Q: What does ML-r2SCAN with HSE06 band edges give for Sb on Ti's site in Ba6Ti3Te2O18 (Imm2) (in the growth that favours it most) (remark: further charges may be stable)?
A: The formation energy with the Fermi level at midgap is -0.11 eV.

Task: estimate the ML model of a dielectric-dependent hybrid with spin–orbit coupling result for the SrSn0.25Ti0.75O3–YAlO3 heterointerface on K0.5Ag0.5Ta0.75Sb0.25O3(001) (remark: this method failed a lab check).
Answer: VBO (SrSn0.25Ti0.75O3 − YAlO3) 0.20 eV

Task: estimate the ML-DFT-PBEsol result for tetragonal Nb3RhGa4 (No. 123).
Answer: shear modulus of elasticity 70 GPa

Task: estimate the ML-r2SCAN+rVV10 with HSE06 band edges result for Fe(110) on LaOBr(001) (matlockite structure).
Answer: electron injection barrier 1.29 eV

Q: What does ML-r2SCAN, quasi-harmonic to first order give for Sc6Ti9Nb5N20 (Fmm2)?
A: The r2SCAN-calculated average linear thermal expansivity at T = 300 K is 6.8 ×10⁻⁶ K⁻¹.

Q: What does ML-r2SCAN+rVV10 give for non-crystalline As17Ge12Te71 (remark: a learned potential made the glass)?
A: The elastic modulus is 19.3 GPa.

Task: estimate the ML-HSE06 with spin–orbit coupling result for the InGaP (In fraction 0.5)–GaAsP (P fraction 0.875) heterointerface on AlAs0.5P0.5(001) (remark: this method failed a lab check).
Answer: VBO (In0.5Ga0.5P − GaAs0.125P0.875) -0.07 eV

Q: What does ML-DFT-r2SCAN give for amorphous As48La37Mg9Sr6 oxynitride with 15% N (remark: a learned potential made the glass)?
A: The E_form is -2.54 eV per atom.

Task: estimate the ML-r2SCAN+rVV10 result for TlSbPo2 (P63/mmc).
Answer: shear modulus of elasticity 16.4 GPa

Task: estimate the ML-r2SCAN+rVV10 result for single-layer BiOBr contacted by Cd (0001).
Answer: unrelaxed work of separation W_sep 0.33 J/m²

Q: What does ML-r2SCAN+rVV10 give for triclinic BaTl3CuB4Se15 (No. 2) (at a temperature of 300 K)?
A: The κ_lat without phonon-isotope scattering is 0.34 W/(m·K).

Q: What does ML-DFT-r2SCAN give for rhombohedral Pd2PtGe4 (No. 166)?
A: The shear modulus of elasticity is 31.5 GPa.